Surrogate-model predictions

surrogate DFT-HSE06 predicts that a defect pair of an oxygen-on-silicon antisite and a silicon monovacancy in α-quartz silicon(IV) oxide (remark: shallow levels aren't counted) has a transition level above valence band (+2/+1) of 0.62 eV. estimated DFT-HSE06 gives a defect pair of a bromine substitutional on oxygen and a silicon substitutional on hafnium in monoclinic hafnium(IV) oxide (remark: shallow levels aren't counted) a transition level above valence band (-1/-2) of 5.63 eV. estimated DFT-HSE06 predicts that a defect pair of a barium substitutional on zirconium and a germanium substitutional on zirconium in monoclinic zirconium(IV) oxide (No. 14) (remark: shallow levels aren't counted) has a transition level above valence band (0/-2) of 1.85 eV.